Machine-learning estimates, not calculations

formula & system & theory & remark & transition level ε(+1/+3) measured from the VBM [eV] \\
\hline
ZB gallium arsenide & iodine-for-arsenic substitution complexed with an oxygen-for-arsenic substitution & ML-predicted HSE06 & shallow levels aren't counted & 0.24 \\